Values estimated by a neural network for materials that may not exist (not simulated directly):

crystal & symmetry & system & functional & remark & result \\
\hline
CuAu(101)/TiAl-terminated Ti3AlC(111) (antiperovskite type) interface & - & - & ML-r²SCAN+rVV10 & this method failed a lab check & separation work 3.85 J/m^2 \\
MgZrN2 & I212121 & - & ML-r²SCAN and HSE06 & - & total (electronic + ionic) dielectric constant 33.2 \\
MgHg3Cl8 & P-3m1 & - & ML-r²SCAN+U+rVV10 & - & K0 20.7 GPa \\
cubic Li2S(111) with a cubic Cu(111) overlayer & - & - & ML-r²SCAN+rVV10 & this method failed a lab check & ideal work of separation (W_sep) 0.62 J/m^2 \\
Rb3Pt4Tl4 & I-43m & (310) surface & ML-RPBE & - & E_surf 0.32 J/m^2 \\
single-layer ZrSe2/PtTe & - & - & ML-r²SCAN+rVV10 with HSE06 band edges & this method failed a lab check & Ec − EF at the interface 0.24 eV \\
Bi8In3IrNb3AsO28 & P1 & - & ML-DFT-HSE06 & - & predicted band gap Eg 1.76 eV \\
YHfP2 & R-3m & (10-14) facet & ML-DFT-PBEsol & - & E_surf 0.91 J/m^2 \\
Hf4NbBi2 & I4/mcm & - & ML-DFT-r2SCAN & - & Drude plasma frequency 2.30 eV \\
Tl4PbSe3 & P4/ncc & (100) facet & ML-r²SCAN+rVV10 & - & ionization energy 4.22 eV \\
amorphous Ti45La41In14 & - & - & ML-DFT-r2SCAN & a learned potential made the glass; the modulus is about 15% above a fully relaxed glass's & Young's modulus 41.5 GPa \\
interface of In0.3125Ga0.6875As with In0.9375Al0.0625As0.3125P0.6875, (001) orientation, at the in-plane lattice constant of GaAs & - & - & ML-HSE06 + spin-orbit coupling & this method failed a lab check & valence band offset ΔEv (positive if lower in In0.9375Al0.0625As0.3125P0.6875) 0.24 eV \\
Th5GeSb4 & I4/m & - & ML-r²SCAN+rVV10 & - & ΔHf -1.11 eV per atom \\
Pd2Ga3Ag & P4/mmm & - & ML-DFT-r2SCAN & - & ΔHf -0.32 eV per atom \\
amorphous Y58Hf42 oxide & - & - & ML-r²SCAN+rVV10 & a learned potential made the glass & material density 7.01 g/cm3 \\
BiMg30O32 & P4/mmm & neutral V_O, O-rich regime & ML-DFT-r2SCAN & - & defect formation energy 3.54 eV \\
CsYSiS4 & P21 & at 300 K & ML-DFT-r2SCAN & - & monoisotopic lattice thermal conductivity 1.01 W/m·K \\
AgMg(110) on O-ended PtCoO2(0001) (delafossite structure) & - & - & ML-r²SCAN+rVV10 & this method failed a lab check & separation work 3.27 J/m^2 \\
LiAlSnSe4 & I-4 & Sn on Al's site, in the growth that favours it most & ML-r²SCAN+rVV10 with HSE06 band edges & further charges may be stable & formation energy ΔEf with the Fermi level at the center of the bandgap 0.31 eV \\
MgNbP & Pnma & (210) surface & ML-DFT-r2SCAN & - & work function φ 3.92 eV \\
non-crystalline Ge–Si–As–Te–S (41 at.% Ge, 7 at.% Si, 5 at.% As, 19 at.% Te and 28 at.% S) & - & - & ML-r²SCAN+D3 & a learned potential made the glass & predicted bandgap energy with band tails omitted 1.33 eV \\
Na4SiS4 & P42/nmc & (110) facet & ML-DFT-r2SCAN & - & ionization energy 4.32 eV \\
Cd3Ga2S6 & Fdd2 & - & ML-DFT-r2SCAN & without LO-TO splitting & highest Γ-point phonon frequency 369 cm^-1 \\
BiB3O5N5 & P21/c & (011) facet & ML-DFT-r2SCAN & - & ionization energy 6.89 eV \\